Estimates from a network trained on simulations for possibly hypothetical materials

| Compound | Symmetry | Theory | Remark | Result |
|---|---|---|---|---|
| C32H28Br2N8O2 | #2 | ML-r2SCAN+rVV10 | - | volume 9.77 Å³/atom |
| Ra2WO3F4 | Cc | ML-r²SCAN | - | size of hydrostatic d 2.31 pC/N |
| Ga2AsP(001)–ErPt3 interface | - | ML-r2SCAN with HSE06 band edges | this method failed a lab check; 4f levels left out | hole barrier 0.76 eV |
| Ge4I3Br5 | #156 | ML-r2SCAN+rVV10 | - | formation energy with spin-orbit coupling -0.44 eV/atom |